Surrogate-model predictions for known or invented materials.

| formula | space group | system | functional | remark | result |
|---|---|---|---|---|---|
| AgHfO5V(11-1) surface | C2/c, no. 15 | from the bulk band edges | ML-HSE06 | - | VBM depth below vacuum 7.74 eV |
| CoMn4N2Zn | P-6m2, no. 187 | - | ML-r2SCAN | - | Drude plasma frequency 2.20 eV |
| langbeinite-type Cs2Mo3Ni2O12 | - | - | ML-r2SCAN+U | - | incompressibility 51.7 GPa |
| S5H2N4 | Pca21 | - | ML-r2SCAN+rVV10 | - | hole eff. mass 4.5 mₑ |
| Sr2MnNbO6 | C2/m | - | ML-r2SCAN+U | - | incompressibility 156 GPa |
| BiInSe3 | R3m, no. 160 | nitrogen dopant on a selenium site | ML-HSE06 | further charges may be stable | E(0/-1) - E_VBM 0.03 eV |
| KAcO2 | I41/amd | (100) surface, from the bulk band edges | ML-HSE06 | - | VBM depth below vacuum 4.09 eV |
| Pm-3m TbHg(110) contact on Pna21 BeSiN2(010) | - | - | ML-r2SCAN+rVV10 with HSE06 band edges | this method failed a lab check; 4f levels left out | Schottky barrier to the conduction band 3.30 eV |
| Al6As8MgSi | P-421m, no. 113 | - | ML-r2SCAN | - | estimated band gap 1.58 eV |
| a-(Bi2O3)0.41(Ta2O5)0.39(Nb2O5)0.2 | - | - | ML-r2SCAN with HSE06's shift | a learned potential made the glass; this method failed a lab check | estimated Tauc gap 3.98 eV |
| GeSr3Te4(100) surface | Cmmm, no. 65 | - | ML-r2SCAN | - | surface energy per unit area 0.29 J m-2 |
| WSe2 homobilayer | - | - | ML-r2SCAN+rVV10 | this method failed a lab check | separation work 0.350 J m-2 |
| In2S2Se2Zn | P1, no. 1 | - | ML-r2SCAN+rVV10 | - | hole eff. mass 0.67 mₑ |
| Zr3Si/amorphous HfO2 | - | - | ML-r2SCAN | a learned potential made the glass; this method failed a lab check | Φ_m,eff 3.51 eV |
| O5SeSn | Pnma, no. 62 | - | ML-HSE06 | - | electronic contribution to the dielectric constant 2.91 |
| BaCoO5Y2 | Pnma, no. 62 | - | ML-r2SCAN+U | - | hole eff. mass 18.7 mₑ |